Surrogate-model predictions

## Cd(0001) [P63/mmc]/Ni2Si(100) [Pnma] junction
ML-r2SCAN+rVV10 results
work of separation (WoS): 2.3 J/m^2

## Fm-3m Pt(111) on P4/mmm TiAlN2(110) [rock salt (100)]
ML-r2SCAN+rVV10 results
work of separation (WoS): 3.1 J/m^2

## AuSn4(001) [Ccce]/NbAs(001) [I41md] junction
ML-r2SCAN+rVV10 results
work of separation (WoS): 2.7 J/m^2

## RuO2(110) [P42/mnm]/WSi2(001) [I4/mmm] junction
ML-r2SCAN+rVV10 results
work of separation (WoS): 3.6 J/m^2

## Pnnm Ti2Se(010) on P4/mmm FePd(101)
ML-r2SCAN+rVV10 results
work of separation (WoS): 3 J/m^2

## Mo(110) [Im-3m]/ZrRu(110) [Pm-3m] junction
ML-r2SCAN+rVV10 results
work of separation (WoS): 5.3 J/m^2

## Pt(100) [Fm-3m]/Pm(0001) [P63/mmc] junction
ML-r2SCAN+rVV10 results
work of separation (WoS): 5 J/m^2

## P212121 BaSiO3(001) on P42/mnm GeO2(100)
ML-r2SCAN+rVV10 results
work of separation (WoS): 0.7 J/m^2